Q: What does ML-r²SCAN with spin–orbit coupling give for KNa7Al8Si8O32 [P1]?
A: The valence-band spin-splitting constant is 0.0145 eV Å.